Formula; Symmetry; Functional; Formation energy [eV/atom]
CaPr₄Ga; #164; ML-GGA-PBEsol; -0.14
YRhPdAu; #216; ML-r²SCAN; -0.67